| crystal | symmetry | method | estimated minimum vertical band gap in the presence of SOC [eV] |
|---|---|---|---|
| Mg4Ta2O9 | No. 137 | ML-r²SCAN | 4.58 |
| HgGa12H12 | No. 15 | ML-r²SCAN | 1.63 |
| CePt3S8 | No. 1 | ML-GW (G₀W₀@r2SCAN) | 1.30 |
| Rb2Ag3Cl5 | C2/m | ML-HSE06 | 3.51 |